Neural-network predictions for materials that may not exist:

Crystal	Space group	Method	Effective hole mass [m_0]
Cr(SH)S	Pnma	ML-r2SCAN	1.16
MgBe32Zn7O40	No. 71	ML-r2SCAN	1.92